{"compound": "HfO6PaY", "space_group": "P-1", "method": "ML-DFT-r2SCAN", "hole density-of-states effective mass [mₑ]": 3.69}
{"compound": "O2Zn", "space_group": "P2/m", "method": "ML-DFT-r2SCAN", "elastic tensor component C33 [GPa]": 235}